Estimated by a model fitted to DFT

compound & theory & remark & W_sep [J/m2] \\
\hline
PdTe(10-10) on In(110) & ML-predicted r2SCAN+rVV10 & - & 1.2 \\
ThRh₃(110) on Mg₂GeO₄(111) & ML-predicted r2SCAN+rVV10 & this method failed a lab check: work of separation & 2.3 \\
YMg(100) on Cr₅B₃(101) & ML-predicted r2SCAN+rVV10 & - & 3.6 \\
Ni₃P(110) on YSi(010) & ML-predicted r2SCAN+rVV10 & - & 2.7 \\